Machine-learning estimates, not calculations

With ML-r2SCAN+rVV10, we obtain for Pmmn Cu3Ge(001) on P6/mmm LaCu2(10-11) a work of separation of 2.4 J/m².

With ML-r2SCAN+rVV10, we obtain for the cubic LuRh2(111)/hexagonal Ti2GaC(0001) interface a work of separation of 5.31 J/m².

With ML-r2SCAN+rVV10, we obtain for the orthorhombic Rb2Se3(010)/chalcopyrite CaGeN2(001) interface a work of separation of 0.63 J/m².

Calculations on P4/mbm V3B2(110) on R-3m Ti5Al2C3(0001) with ML-r2SCAN+rVV10 yield a work of separation of 5.37 J/m².

Calculations on the CsCl-type HoHg(110)/cubic Laves phase YPt2(110) interface with ML-r2SCAN+rVV10 yield a work of separation of 3.15 J/m².

With ML-r2SCAN+rVV10, we obtain for the trigonal BaMg2Sb2(10-11)/orthorhombic RuGa2(111) interface a work of separation of 1.33 J/m².

With ML-r2SCAN+rVV10, we obtain for Fd-3m HfMo2(110) on Pa-3 RuTe2(110) (remark: this method failed a lab check: work of separation) a work of separation of 3.4 J/m².

With ML-r2SCAN+rVV10, we obtain for the cubic ZrRu(100)/tetragonal CuInSe2(110) interface (remark: this method failed a lab check: work of separation) a work of separation of 2.56 J/m².